These calculated values have been blurred a little, so none is exact

approximate HSE06 predicts that Al on Zr's site next to Ta on Zr's site in monoclinic ZrO2 (P21/c) has a binding energy (positive if they attract) (Al_Zr(0) + Ta_Zr(+1) → Al_Zr–Ta_Zr(+1)) of 0.02 eV.